Surrogate-model predictions

Within surrogate HSE06, diffusion of the Lu_Si-V_Si complex in 4H-SiC (q=-1) is found to have a migration barrier of 4.63 eV.